Estimates for ideal, clean interfaces

formula	functional	remark	work of separation [J/m²]
LaTe(100) on RuAs2(101)	ML-predicted r2SCAN+rVV10	this method failed a lab check: work of separation	2.09
TbHg(111) on HoMg(100)	ML-predicted r2SCAN+rVV10	-	2.22
TiAl(101) on TiSi2(001) (C54 structure)	ML-predicted r2SCAN+rVV10	this method has passed no lab check, and failed one on pairs that react	3.77
RuAl(110) on TaP(103)	ML-predicted r2SCAN+rVV10	-	3.75
PrCd(100) on Mg(10-10)	ML-predicted r2SCAN+rVV10	-	1.53
Au(111) on Ti-ended Ti3SiC2(0001) (312 MAX structure)	ML-predicted r2SCAN+rVV10	this method has passed no lab check, and failed one on pairs that react	4.58
Li(100) on HfGe2(010)	ML-predicted r2SCAN+rVV10	-	2.25
Cu3Au(111) on CoSi(110) (FeSi structure)	ML-predicted r2SCAN+rVV10	this method has passed no lab check, and failed one on pairs that react	2.72
Hf5Te4(110) on Pt2Ge(11-21)	ML-predicted r2SCAN+rVV10	-	2.08
Th(110) on RbHoSe2(10-14)	ML-predicted r2SCAN+rVV10	this method failed a lab check: work of separation	1.02
I41md TaAs(101) on P41212 Ti5Si4(100)	ML-predicted r2SCAN+rVV10	-	3.47
P63/mmc PdTe(10-10) on Pnma CaZrO3(100)	ML-predicted r2SCAN+rVV10	this method failed a lab check: work of separation	0.64
MnF2(100) on MgTa2O6(101)	ML-predicted r2SCAN+rVV10	-	1.26
Ba2MgWO6(111) on CaPtF6(01-12)	ML-predicted r2SCAN+rVV10	-	0.85
ThNi2(0001) on Zr2Se(010)	ML-predicted r2SCAN+rVV10	-	3.49
LiZnN(110) on Ca3SiO(001)	ML-predicted r2SCAN+rVV10	-	1.2
Bi3Se4(0001) on SnO2(101)	ML-predicted r2SCAN+rVV10	this method failed a lab check: work of separation	0.62
K2O(110) on CeO2(110)	ML-predicted r2SCAN+rVV10	-	1.32
LaPd3(100) on ScF3(110)	ML-predicted r2SCAN+rVV10	this method failed a lab check: work of separation	0.81
Pnma SrCaGe(001) on P3121 GeO2(10-10)	ML-predicted r2SCAN+rVV10	-	2.79
ZrSi2(001) on Sr2Nb5O9(001)	ML-predicted r2SCAN+rVV10	-	1.28
I4/mmm SrGa4(101) on P63/mmc CuS(0001)	ML-predicted r2SCAN+rVV10	-	1.51
TaMoN(001) on Sr4As2O(101)	ML-predicted r2SCAN+rVV10	this method failed a lab check: work of separation	0.86
Pm-3m HoRh(110) on Fmmm Rb2P3(001)	ML-predicted r2SCAN+rVV10	this method failed a lab check: work of separation	0.8